# Approximate values from a learned model for known or invented materials (not first-principles results)

Within ML-DFT (r2SCAN), bismuth indate (BiInO₃) [Pmc2₁, #26] (remark: without LO-TO splitting) is found to have a highest Γ-point phonon frequency of 609 1/cm.
Within ML-DFT (r2SCAN), Au2Hf2O5 [P2/m] (remark: without LO-TO splitting) is found to have a highest Γ-point phonon frequency of 749 1/cm.
CsNaNb₁₀TlSe₂O₂₆ [P-1, #2] was studied in ML-DFT (r2SCAN) (remark: without LO-TO splitting), where its highest Γ-point phonon frequency equals 914 1/cm.
Within ML-r2SCAN+rVV10, AgInCdGeSe₄ [C2/c, #15] (remark: without LO-TO splitting) is found to have a highest Γ-point phonon frequency of 236 1/cm.